Approximate values from a learned model for real and hypothetical materials (not first-principles results)

ML-r2SCAN with hybrid band edges run on film of amorphous Ca0.7Si0.3O1.3 on Si (remark: a learned potential made the glass; this method failed a lab check) finished: ΔEc (insulator relative to the semiconductor) = 1.8 eV
ML-r2SCAN with hybrid band edges run on film of amorphous Sr2Y2O5 on 4H-SiC (remark: a learned potential made the glass; this method failed a lab check) finished: ΔEc (insulator relative to the semiconductor) = -0.4 eV
ML-r2SCAN with hybrid band edges run on film of amorphous Hf0.8Al0.2O1.9 on In2AsP (remark: a learned potential made the glass; this method failed a lab check) finished: ΔEc (insulator relative to the semiconductor) = 3.1 eV
ML-r2SCAN with hybrid band edges run on amorphous Al0.5Si0.5O1.27N0.32 on 4H-SiC (remark: a learned potential made the glass; this method failed a lab check) finished: ΔEc (insulator relative to the semiconductor) = 1.7 eV
ML-r2SCAN with hybrid band edges run on amorphous Ta0.8Hf0.2O2.4 on AlGaAs2 (remark: a learned potential made the glass; this method failed a lab check) finished: ΔEc (insulator relative to the semiconductor) = 0.5 eV
ML-r2SCAN with hybrid band edges run on film of amorphous Tm0.6Hf0.4O1.7 on Si3Ge (remark: a learned potential made the glass; this method failed a lab check; 4f levels left out) finished: ΔEc (insulator relative to the semiconductor) = 2.0 eV
ML-r2SCAN with hybrid band edges run on film of amorphous Si0.7Zn0.3O1.7 on InGaAs2 (remark: a learned potential made the glass; this method failed a lab check) finished: ΔEc (insulator relative to the semiconductor) = 3.2 eV
ML-r2SCAN with hybrid band edges run on film of amorphous Sc0.8Lu0.2O1.5 on single-layer MoS2 (remark: a learned potential made the glass; this method failed a lab check) finished: ΔEc (insulator relative to the semiconductor) = 3.0 eV
ML-r2SCAN with hybrid band edges run on film of amorphous Ti0.6La0.4O1.1N0.47 on Ga2AsSb (remark: a learned potential made the glass; this method failed a lab check) finished: ΔEc (insulator relative to the semiconductor) = 1.4 eV
ML-r2SCAN with hybrid band edges run on amorphous B0.9Dy0.1O1.5 on InP (remark: a learned potential made the glass; this method failed a lab check; 4f levels left out) finished: ΔEc (insulator relative to the semiconductor) = 4.6 eV
ML-r2SCAN with hybrid band edges run on film of amorphous Hf0.6Sc0.4O1.8 on GaN (remark: a learned potential made the glass; this method failed a lab check) finished: ΔEc (insulator relative to the semiconductor) = 1.8 eV
ML-r2SCAN with hybrid band edges run on film of amorphous Y0.8Ga0.2O1.5 on Si (remark: a learned potential made the glass; this method failed a lab check) finished: ΔEc (insulator relative to the semiconductor) = 1.4 eV
ML-r2SCAN with hybrid band edges run on film of amorphous LuO1.09P0.27 on 4H-SiC (remark: a learned potential made the glass; this method failed a lab check) finished: ΔEc (insulator relative to the semiconductor) = 0.0 eV
ML-r2SCAN with hybrid band edges run on film of amorphous Ga0.8La0.2O1.5 on Si (remark: a learned potential made the glass; this method failed a lab check) finished: ΔEc (insulator relative to the semiconductor) = 0.1 eV
ML-r2SCAN with hybrid band edges run on film of amorphous Al0.9P0.1O1.6 on Ge7Sn (remark: a learned potential made the glass; this method failed a lab check) finished: ΔEc (insulator relative to the semiconductor) = 3.5 eV
ML-r2SCAN with hybrid band edges run on film of amorphous P0.9Nd0.1O2.4 on 4H-SiC (remark: a learned potential made the glass; this method failed a lab check; 4f levels left out) finished: ΔEc (insulator relative to the semiconductor) = 4.6 eV
ML-r2SCAN with hybrid band edges run on film of amorphous La0.6Zr0.4O1.24P0.31 on 4H-SiC (remark: a learned potential made the glass; this method failed a lab check) finished: ΔEc (insulator relative to the semiconductor) = 0.2 eV
ML-r2SCAN with hybrid band edges run on amorphous Hf0.7Ba0.3O1.7 on GaN (remark: a learned potential made the glass; this method failed a lab check) finished: ΔEc (insulator relative to the semiconductor) = 1.9 eV
ML-r2SCAN with hybrid band edges run on amorphous Ta0.7Tm0.3O2.2 on monolayer MoS2 (remark: a learned potential made the glass; this method failed a lab check; 4f levels left out) finished: ΔEc (insulator relative to the semiconductor) = 1.6 eV
ML-r2SCAN with hybrid band edges run on film of amorphous Hf0.7Si0.3O2 on single-layer MoS2 (remark: a learned potential made the glass; this method failed a lab check) finished: ΔEc (insulator relative to the semiconductor) = 2.4 eV
ML-r2SCAN with hybrid band edges run on film of amorphous Ho0.5Sc0.5O0.91N0.39 on GaN (remark: a learned potential made the glass; this method failed a lab check; 4f levels left out) finished: ΔEc (insulator relative to the semiconductor) = 1.0 eV
ML-r2SCAN with hybrid band edges run on film of amorphous Y2O3 on InAs (remark: a learned potential made the glass; this method failed a lab check) finished: ΔEc (insulator relative to the semiconductor) = 3.1 eV
ML-r2SCAN with hybrid band edges run on film of amorphous La0.7Er0.3O1.5 on single-layer MoS2 (remark: a learned potential made the glass; this method failed a lab check; 4f levels left out) finished: ΔEc (insulator relative to the semiconductor) = 3.7 eV
ML-r2SCAN with hybrid band edges run on film of amorphous Nd0.6Al0.4O0.91N0.39 on InP (remark: a learned potential made the glass; this method failed a lab check; 4f levels left out) finished: ΔEc (insulator relative to the semiconductor) = 2.0 eV
ML-r2SCAN with hybrid band edges run on film of amorphous Y0.6Zr0.4O1.7 on single-layer WSe2 (remark: a learned potential made the glass; this method failed a lab check) finished: ΔEc (insulator relative to the semiconductor) = 2.3 eV
ML-r2SCAN with hybrid band edges run on film of amorphous Tm0.8Nb0.2O1.7 on 3C-SiC (remark: a learned potential made the glass; this method failed a lab check; 4f levels left out) finished: ΔEc (insulator relative to the semiconductor) = 2.3 eV
ML-r2SCAN with hybrid band edges run on amorphous Zr0.8Zn0.2O1.63N0.18 on 4H-SiC (remark: a learned potential made the glass; this method failed a lab check) finished: ΔEc (insulator relative to the semiconductor) = 0.1 eV
ML-r2SCAN with hybrid band edges run on film of amorphous PO2 on GaN (remark: a learned potential made the glass; this method failed a lab check) finished: ΔEc (insulator relative to the semiconductor) = 4.9 eV
ML-r2SCAN with hybrid band edges run on film of amorphous NdO1.09N0.27 on Ge (remark: a learned potential made the glass; this method failed a lab check; 4f levels left out) finished: ΔEc (insulator relative to the semiconductor) = 1.7 eV
ML-r2SCAN with hybrid band edges run on film of amorphous LaTaO4 on In2AsP (remark: a learned potential made the glass; this method failed a lab check) finished: ΔEc (insulator relative to the semiconductor) = 2.8 eV
ML-r2SCAN with hybrid band edges run on film of amorphous Zr0.8Y0.2O1.9 on single-layer MoS2 (remark: a learned potential made the glass; this method failed a lab check) finished: ΔEc (insulator relative to the semiconductor) = 2.3 eV
ML-r2SCAN with hybrid band edges run on film of amorphous Pb0.7Ta0.3O1.45 on GaN (remark: a learned potential made the glass; this method failed a lab check) finished: ΔEc (insulator relative to the semiconductor) = 0.5 eV